# Values estimated by a neural network for materials that may not exist (not calculations)

Compound; Space group; Functional; A^U
La2N; P-3m1; ML-r²SCAN+rVV10; 10.0
monoclinic PtZr₁₁La; C2/m; ML-r²SCAN; 0.47
trigonal Rh₄ZrSc₃; P3₁; ML-r²SCAN; 0.50
SrDy2O4; I41/amd; ML-r²SCAN; 0.82
tetragonal Os₆NbTaC₂; P4/mmm; ML-r²SCAN; 0.210
Co2IrO4; Pnnm; ML-r²SCAN+U; 0.81
tetragonal Ba₃Mg₄Se₈; I4₁/amd; ML-r²SCAN; 0.32
tetragonal Ni₂CeP₂; P4/nmm; ML-r²SCAN; 0.131
Ca2Ir3Ga; R-3m; ML-r²SCAN; 0.42
orthorhombic Ag₃SbS₄; Pmn2₁; ML-r²SCAN; 0.275
tetragonal SnSrTe₂; P4/mmm; ML-r²SCAN+rVV10; 2.61
monoclinic Al₃AuLa₃; C2/m; ML-r²SCAN; 1.11
tetragonal Ni₃WPt₄; P4/mmm; ML-r²SCAN; 0.44
monoclinic MoWNb₂ZrO₁₃; Pm; ML-r²SCAN; 1.29
tetragonal Be₂FeMo₂; P4/mbm; ML-r²SCAN; 0.254
tetragonal Gd₂AsS; P4/mmm; ML-r²SCAN+rVV10; 0.92